crystal, space group, case, method, formation energy [eV]
N2NiO7Sr, P21/c, "neutral vacant N site (Vac_N), at the N-rich extreme", ML-r2SCAN+U, 3.2
In4MnSe2Te6Zn, Cm, "neutral vacant Mn site (Vac_Mn), at the Mn-rich extreme", ML-r2SCAN+rVV10, 2.4
FePtSe4, C2/m, "neutral vacant Se site (Vac_Se), at the Se-rich extreme", ML-r2SCAN+rVV10, 1.4
Ba2O5P, Pnma, "neutral vacant P site (Vac_P), at the P-rich extreme", ML-DFT (r2SCAN), 11.0
Al2CoNiPt4, Pmmn, "neutral vacant Ni site (Vac_Ni), at the Ni-rich extreme", ML-DFT (r2SCAN), 1.0
Al2CoSe4, Pna21, "neutral vacant Se site (Vac_Se), at the Se-rich extreme", ML-r2SCAN+rVV10, 3.3
Hf2SSb3Sc2, P4/mmm, "neutral vacant S site (Vac_S), at the S-rich extreme", ML-r2SCAN+rVV10, 4.3
Al2Ba3Cu2Se7, C2, "neutral vacant Se site (Vac_Se), at the Se-rich extreme", ML-r2SCAN+rVV10, 3.2
V12Sn3Si, Pmmm, "neutral V vacancy, V-rich", ML-DFT (r2SCAN), 1.5
CdS4Y2, Fd-3m, "neutral vacant S site (Vac_S), at the S-rich extreme", ML-r2SCAN+rVV10, 3.8
Ga4Rh2Zr3, Pm-3m, "neutral vacant Zr site (Vac_Zr), at the Zr-rich extreme", ML-DFT (r2SCAN), 2.0
CIn2O4, I-42d, "neutral vacant O site (Vac_O), at the O-rich extreme", ML-r2SCAN+U, 3.6
Cs2GeTe3, C2/m, "neutral vacant Ge site (Vac_Ge), at the Ge-rich extreme", ML-DFT (r2SCAN), 1.6
B4Mo3Ta3, Amm2, "neutral vacant Ta site (Vac_Ta), at the Ta-rich extreme", ML-DFT (r2SCAN), 3.5
AlMo3, Pm-3n, "neutral vacant Mo site (Vac_Mo), at the Mo-rich extreme", ML-DFT (r2SCAN), 3.4
Ac3O7V, P63, "neutral vacant O site (Va_O), at the O-rich extreme", ML-hybrid DFT (HSE06), 4.7